crystal, space group, theory, remark, κ_min [W m-1 K-1]
tetragonal Os2Si2Th, "I4/mmm, No. 139", ML-r2SCAN, "probably metallic, and in good metals electrons carry most of the heat", 0.89
orthorhombic Cu6Ga5Sc3, "Immm, No. 71", ML-r2SCAN, "probably metallic, and in good metals electrons carry most of the heat", 1.01
tetragonal Al2Sr6Zn3, "I4mm, No. 107", ML-r2SCAN, "probably metallic, and in good metals electrons carry most of the heat", 0.414
monoclinic Ga3V4Zn2, "C2/m, No. 12", ML-r2SCAN, "probably metallic, and in good metals electrons carry most of the heat", 1.07
hexagonal GaLa2Sb2Si, "P-6m2, No. 187", ML-r2SCAN, "probably metallic, and in good metals electrons carry most of the heat", 0.497
tetragonal CuP5TiV, "P4/nmm, No. 129", ML-r2SCAN, "probably metallic, and in good metals electrons carry most of the heat", 1.51
tetragonal Ir2Nb3Pd, "P4/mmm, No. 123", ML-r2SCAN, "probably metallic, and in good metals electrons carry most of the heat", 0.94
orthorhombic Ba3FeInSi2, "Imm2, No. 44", ML-r2SCAN, "probably metallic, and in good metals electrons carry most of the heat", 0.410
orthorhombic RhSi2Zr, "Pmmn, No. 59", ML-r2SCAN, "probably metallic, and in good metals electrons carry most of the heat", 1.20
cubic Cr2Ga20Th, "Fd-3m, No. 227", ML-r2SCAN, "probably metallic, and in good metals electrons carry most of the heat", 0.782
triclinic Ca2H30N2O10Pd24, "P-1, No. 2", ML-r²SCAN+rVV10, "probably metallic, and in good metals electrons carry most of the heat", 0.99
monoclinic Ca9In3O2, "C2/m, No. 12", ML-r2SCAN, "probably metallic, and in good metals electrons carry most of the heat", 0.640